Machine-learning estimates, not calculations

According to ML-r²SCAN+rVV10, cubic Cu(100) on top of cubic Mo3Al2C(100) has a work of separation of 3.66 J/m². According to ML-r²SCAN+rVV10, hexagonal Ti2GaC(0001) on top of SiC(111)B (F-43m) (remark: this method failed a lab check: work of separation) has a work of separation of 6.45 J/m².